Q: What does ML-DFT-r2SCAN give for the rhombohedral LiTaO$_3$(0001) surface (R-3, #148)?
A: The ionization energy is 6.87 eV.

Task: estimate the ML-DFT-HSE06 result for hexagonal Sc(OH)$_3$ (P6$_3$/m, #176).
Answer: estimated band gap 5.48 eV

Task: estimate the ML-DFT-r2SCAN result for La3AgO5 (I4132) (remark: without LO-TO splitting).
Answer: top optical phonon 544 cm-1

Task: estimate the ML-r2SCAN with HSE06 band edges result for TaN on β-Ga2O3(100) (remark: this method failed a lab check).
Answer: electron barrier 0.24 eV